# Neural-network predictions for materials that may not exist (not simulated directly)

We ran ML-r²SCAN+rVV10 with HSE06 band edges on the NiAl(110)–β-YF3-structured YF3(010) interface and found that its electron injection barrier is 3.55 eV.
We ran ML-r²SCAN on MnZr2Fe9 [R-3m] and found that its ΔEf is -0.07 eV/atom.
We ran ML-HSEsol on Mg20CdSe21 [P1] and found that its estimated band gap is 3.37 eV.
We ran ML-r²SCAN+rVV10 on non-crystalline aluminum silicon barium strontium oxide (Al0.66Si0.19Ba0.08Sr0.07O1.52) (remark: a learned potential made the glass) and found that its elastic modulus (E) is 98 GPa.